Formula, Symmetry, Functional, Remark, Result
Y2Pt3Ca5, P4mm, ML-r2SCAN meta-GGA, -, room-temperature resistivity 40.9 μΩ cm
scheelite-type CaMoO4 (001) with an Os (0001) overlayer, -, ML-r2SCAN+rVV10 with HSE06 band edges, -, Schottky barrier to the conduction band 0.90 eV
orthorhombic BCo2Ru(110) surface, Pnma, an ML model of the study of adsorption in HSE06+D4 (starting from r2SCAN's structures), -, energy of adsorption of COOH from the D4-corrected HSE06 hybrid functional -1.78 eV
monoclinic Be2O6WZn2, C2/m, ML-r2SCAN meta-GGA, -, mh 2.58 m_e
crystalline W3Pt on amorphous Al2O3, -, ML-r2SCAN meta-GGA, a learned potential made the glass; this method failed a lab check, effective work function 4.62 eV
orthorhombic ordered Ge0.75Si0.25Te, Pmn21, ML-r2SCAN+rVV10, -, electron effective mass 0.229 m_e
Hf4SeS, P4mm, ML-r2SCAN meta-GGA, -, E_f -0.99 eV atom⁻¹
hexagonal Co (0001)/Sr4As2O (001) contact, -, ML-r2SCAN+rVV10 with HSE06 band edges, this method failed a lab check, Schottky barrier to the conduction band 0.24 eV